# Machine-learning estimates for possibly hypothetical materials (not simulated directly)

- amorphous SnGeSe (atomic ratio Sn:Ge:Se = 15:38:47): ML-r²SCAN+rVV10 (remark: a learned potential made the glass) formation energy -0.2 eV atom⁻¹
- amorphous Zn34In31Hf29Si6 oxide: ML-r²SCAN+rVV10 (remark: a learned potential made the glass) formation energy -2.4 eV atom⁻¹
- amorphous CoHfWB (atomic ratio Co:Hf:W:B = 50:7:3:40): ML-r²SCAN (remark: a learned potential made the glass) formation energy -0.1 eV atom⁻¹
- amorphous YCH (atomic ratio Y:C:H = 76:19:5, density 2.591 g/cm³): ML-r²SCAN+rVV10 (remark: a learned potential made the glass) formation energy 0.0 eV atom⁻¹